A fitted model's guesses (not simulated directly):

According to ML-HSE, a tellurium-on-cadmium antisite defect in ordered Mg0.4Cd0.6Te in P4212 (remark: further charges may be stable) has a transition level above valence band (+1/0) of 0.55 eV.